Surrogate-model predictions (not simulated directly):

ZrTa16Nb2Zn2Ni in C2/m | ML-r2SCAN | plasma frequency 3.4 eV
glassy B2O3-TiO2 (41.8 mol% B2O3, balance TiO2) | ML-r2SCAN with HSE06's shift (remark: a learned potential made the glass; this method failed a lab check) | predicted optical gap E_opt from Tauc extrapolation 4.4 eV
La2MnAl3(01-15) surface in R-3m | ML-r2SCAN+rVV10 | vacuum work function 3.3 eV
AlAsS4 in P-42c | ML-r2SCAN+rVV10 | effective hole mass 1.6 m₀
Ba4N2Te in P222 | ML-r2SCAN | effective hole mass 2.0 m₀
K2Bi(001) surface in I4/mmm | ML-r2SCAN | vacuum work function 2.0 eV
NaGe3AsTe5 in R3m | ML-r2SCAN+rVV10 | effective hole mass 0.5 m₀
crystalline Sb3HfN4 on amorphous ZrO2 | ML-r2SCAN (remark: a learned potential made the glass) | unrelaxed interfacial separation energy per unit area 1.4 J/m^2
LaGeSbO6 in P212121 | ML-HSE06 | static k value 13
Cd4ZnBe3S8 in P1 | ML-r2SCAN | bulk modulus B 74 GPa
YBiSb2O8 in P2/c | ML-r2SCAN | formation energy from the elements -2.0 eV/atom
film of CoSi2 (110) on hexagonal MoTe2 (0001) | ML-r2SCAN+rVV10 (remark: this method failed a lab check) | work of separation W_sep 0.6 J/m^2